- junction between β-Al1.25In0.5Ga0.25O3 and β-Ga2O3 on β-Al0.75In0.25GaO3(010): an ML model of a dielectric-dependent hybrid with spin–orbit coupling (remark: this method failed a lab check) barrier height for holes going from β-Al1.25In0.5Ga0.25O3 to β-Ga2O3 -0.14 eV
- junction between SrZrxHf1−xO3 (x = 0.5) and KxNa1−xSbO3 (x = 0.5) on LaScO3(001): an ML model of a dielectric-dependent hybrid with spin–orbit coupling (remark: this method failed a lab check) barrier height for holes going from SrZr0.5Hf0.5O3 to K0.5Na0.5SbO3 -0.11 eV